A fitted model's guesses for possibly hypothetical materials

When hexagonal Cu$_{4}$RhNiGe$_{2}$ (#187) is calculated with ML-r²SCAN, the Re ε$_{r}$ at 633 nm wavelength is -4.
When orthorhombic La$_{2}$YAg$_{3}$ (#65) is calculated with ML-r²SCAN, the Re ε$_{r}$ at 633 nm wavelength is -4.
When monoclinic PdAgAu$_{4}$ (#12) is calculated with ML-r²SCAN, the Re ε$_{r}$ at 633 nm wavelength is -9.
When monoclinic Mg$_{12}$VZn$_{3}$Co$_{8}$ (#6) is calculated with ML-r²SCAN, the Re ε$_{r}$ at 633 nm wavelength is -5.